ML estimates for real and hypothetical materials.

According to ML-r2SCAN with HSE06 band edges, interstitial H in Pb$_4$Zr$_3$TiO$_{12}$ [P1] (at the defect's most favorable μ limit) (remark: further charges may be stable) has a formation energy with Fermi level in mid gap of 0.57 eV. According to ML-r2SCAN+rVV10, a (102) slab of Mg$_2$GeSiP$_4$ [I-42m] has an ionization potential of 5.43 eV. According to ML-r2SCAN+rVV10, Pb2AcPaSe6 [R3] (temperature: 300) has a mean lattice thermal conductivity with one isotope of each element at 300 K by the Boltzmann equation in r2SCAN of 0.86 W/(m K). At the ML-r2SCAN+rVV10 level, Rh(111) in contact with Sn-ended Zr$_2$SnC(0001) (remark: this method failed a lab check) shows a work of separation of 3.87 J/m². At the ML-r2SCAN level, largely disordered SrTa on amorphous ZrO2 (remark: a learned potential made the glass) shows a unrelaxed work of separation of 3.72 J/m². According to ML-HSE06 with spin–orbit coupling, the GaP$_{0.125}$As$_{0.875}$/GaP$_{0.3125}$As$_{0.6875}$ heterojunction, coherently strained to (001)-oriented GaAs (remark: this method failed a lab check) has an electron barrier from the first layer into the second of 0.10 eV. According to ML-r2SCAN+rVV10, Al3Sc(111) on VN(110) (rock salt structure) (remark: this method failed a lab check) has a work of separation of 3.06 J/m². According to ML-HSE06 with spin–orbit coupling, the MgS/GaP$_{0.75}$As$_{0.25}$ heterojunction, coherently strained to (001)-oriented AlAs (remark: this method failed a lab check) has an electron barrier from the first layer into the second of -0.41 eV.